Estimated by a model fitted to DFT

surrogate HSE06 gives the Ag_Si-Au_Si complex in diamond cubic Si in Fd-3m (remark: shallow levels aren't counted) a position of the -1/-2 level above the VBM of 1.05 eV.
estimated HSE06 predicts that an extra Ni atom between lattice sites as a nearest neighbour of a single Ga vacancy in zinc-blende GaAs in F-43m (remark: shallow levels aren't counted) has a 0/-1 thermodynamic level (from VBM) of 0.07 eV.
estimated HSE06 gives the Be_Al-Si_Al pair in alpha-Al2O3 (remark: shallow levels aren't counted) a ε(+2/+1) above the valence band maximum of 0.5 eV.
estimated HSE06 gives substitutional Se on the O site in the first coordination shell of one K atom in place of a host Ge atom in quartz-type GeO2 (remark: shallow levels aren't counted) a +2/+1 ionization level above the VBM of 1.59 eV.